We used a machine-learned model to estimate what the named method would give for every value below; these are not calculations or measurements. Some random noise has been added.

The ML-HSE06 value of the binding energy (positive if they attract) (between neutral defects) for the (Sc<sub>i</sub>–Zn<sub>Zr</sub>) defect complex in monoclinic zirconium dioxide is 7.0 eV.
For the binding energy of the complex (energy cost of separating the pair) for neutral pair from neutral constituents for Pd_i–Zn_i in rutile SnO2 (#136), the ML-HSE06 value is about 0.8 eV.
Property: binding energy (positive if they attract) (between neutral defects); system: niobium at an interstitial site complexed with vanadium replacing zinc in wurtzite ZnO; ML-HSE06 value: about 1.1 eV.
For a system consisting of interstitial Mn paired with Bi at the Al position in rhombohedral perovskite lanthanum aluminate, the ML-HSE06 E_bind for neutral defects (positive if bound) is 0.7 eV.
For a complex of a Ca-for-Sn substitution and H at an interstitial site in cassiterite (SnO2), ML-HSE06 gives the pair binding energy (positive means attraction) for neutral defects as about 3.1 eV.
With ML-HSE06, the binding energy (positive if they attract) (between neutral defects) for the B_Ti–Nb_i center in anatase (TiO2) is 4.7 eV.
For the vacancy-Sb pair (VF–SbF) in cubic CaF2 (Fm-3m), the E_bind (isolated defects minus complex) for neutral pair from neutral constituents at the ML-HSE06 level of theory is 2.87 eV.
The ML-HSE06 result for the pairing energy (positive if bound) for neutral pair from neutral constituents of C on Te's site next to La on Cd's site in zinc-blende CdTe (F-43m) is about 1.9 eV.
Question: For H on N's site next to interstitial O in wurtzite AlN (P63mc), what is the complex binding energy (neutral pair from neutral constituents, positive if bound) in ML-HSE06? Answer: 4.6 eV.
Entry for a H substitutional on O paired with a Ni substitutional on La (H_{O}–Ni_{La}) in hexagonal La2O3 (P-3m1, #164): ML-HSE06 pair binding energy (isolated defects minus complex) for neutral defects = about 0.7 eV.
ML-HSE06 predicts the complex binding energy (> 0 is attractive) for neutral defects for the hafnium–vacancy complex (Hf_B–V_B) in zincblende BN to be 5.7 eV.
For a system consisting of Br substituting for O complexed with In substituting for La in hexagonal La₂O₃ (P3̄m1, No. 164), the ML-HSE06 binding energy (neutral pair from neutral constituents, > 0 is attractive) is about 1.5 eV.
At the ML-HSE06 level, the binding energy (positive if they attract) (between neutral defects) for a H(i)-Ni(i) pair in 3C-silicon carbide is 1.99 eV.
With the ML-HSE06 functional, the binding energy (positive if they attract) (between neutral defects) for interstitial B next to interstitial Ta in h-BN (P63/mmc) works out to 3.2 eV.
For a Sc atom occupying an In lattice site neighboring a H atom occupying an O lattice site in InGaZnO$_{4}$ (indium gallium zinc oxide) (P2/m, monoclinic, an ordered alloy), the binding energy (positive if they attract) (between neutral defects) expected from ML-HSE06 is about -0.1 eV.
For the Pd–Cl complex (PdAl–ClO) in alpha-alumina (R3̄c), ML-HSE06 gives the E_bind for neutral pair from neutral constituents (positive if bound) as 2.0 eV.
